orthorhombic Mg$_{2}$AlTaN$_{4}$ in Pmn2$_{1}$, #31, T = 300 K by ML-r2SCAN meta-GGA → median τ of heat-carrying phonons 71 ps
orthorhombic Mg$_{2}$ZnO$_{3}$ in Cmc2$_{1}$, #36, T = 300 K by ML-r2SCAN meta-GGA → median τ of heat-carrying phonons 28.7 ps
orthorhombic ZrTiO$_{3}$ in Ibca, #73, T = 300 K by ML-r2SCAN meta-GGA → median τ of heat-carrying phonons 12.3 ps
rhombohedral CaSb$_{2}$Te$_{4}$ in R$\bar{3}$m, #166, T = 300 K by ML-r2SCAN+rVV10 → median τ of heat-carrying phonons 12.3 ps
tetragonal In$_{3}$Si$_{2}$Au$_{5}$O$_{20}$ in I4$_{1}$md, #109, T = 300 K by ML-r2SCAN+U → median τ of heat-carrying phonons 17.9 ps
orthorhombic Y$_{2}$MnO$_{5}$ in Pnma, #62, T = 300 K by ML-r2SCAN meta-GGA → median τ of heat-carrying phonons 19.0 ps
Na2Cd2Hg4Pb3S10 in P1, at 300 K by ML-r2SCAN meta-GGA → median τ of heat-carrying phonons 8.3 ps
K3LiAl2Ga2 in P42/mnm, at 300 K by ML-r2SCAN meta-GGA → median τ of heat-carrying phonons 7.9 ps